ML-r²SCAN+U predicts that NiScF6 in R-3 has an effective mass of a hole (m*<sub>h</sub>) of 9 m₀.